At the ML-r²SCAN+rVV10 level, tetragonal BaNbP in P4/nmm, tetragonal shows a reflectance at 450 nm of 38.7 %.
According to ML-r2SCAN meta-GGA, Mg5Zr2Al2Ag3 in R3m has a reflectance at 450 nm of 54.5 %.
According to ML-r2SCAN meta-GGA, tetragonal Al2Ga2Pr in I4/mmm, tetragonal has a reflectance at 450 nm of 59.1 %.
According to ML-r2SCAN meta-GGA, tetragonal Ba2NiPPd in P4/mmm, tetragonal has a reflectance at 450 nm of 42.8 %.
According to ML-r2SCAN meta-GGA, monoclinic Ac3NiRh in C2/m, monoclinic has a reflectance at 450 nm of 49.2 %.
At the ML-r2SCAN meta-GGA level, orthorhombic CaIn4Rh in Pmma, orthorhombic shows a reflectance at 450 nm of 59.6 %.
At the ML-r2SCAN meta-GGA level, cubic Ca2NaO6Os in Fm-3m, cubic shows a reflectance at 450 nm of 27.2 %.
According to ML-r2SCAN meta-GGA, orthorhombic Au5InMg6 in Immm, orthorhombic has a reflectance at 450 nm of 86.9 %.
According to ML-r2SCAN meta-GGA, orthorhombic Cr5CuRh6 in Immm, orthorhombic has a reflectance at 450 nm of 62.6 %.
At the ML-r2SCAN meta-GGA level, cubic CaNb6Ni in Pm-3, cubic shows a reflectance at 450 nm of 60.6 %.
According to ML-r2SCAN meta-GGA, hexagonal Ga2MnSi in P63/mmc, hexagonal has a reflectance at 450 nm of 48.7 %.
At the ML-r2SCAN meta-GGA level, cubic Au21Ba8Rh3 in I-43d, cubic shows a reflectance at 450 nm of 43.0 %.